Zr5Mn7 (P-3m1, #164) | ML-r2SCAN | predicted band gap 0.00 eV
Li2La4In7CoAg2 (Cc, #9) | ML-r2SCAN+rVV10 | predicted band gap 0.00 eV